ML-PBEsol gives Mo12Ag2Ti7S17 (space group #36) a mass per unit volume of 6.1 g/cm^3.
ML-r2SCAN+rVV10 predicts that Bi5Y4La (space group #71) has a mean sound velocity v_m of 2.3 km/s.
ML-r2SCAN predicts that Tb3SbSe3 (space group #161) (remark: 4f levels left out) has a predicted band gap including spin-orbit coupling of 0.6 eV.
ML-r2SCAN gives Sc12Si5S28 (space group #143) a magnetization M of 0.00 Bohr magnetons per atom.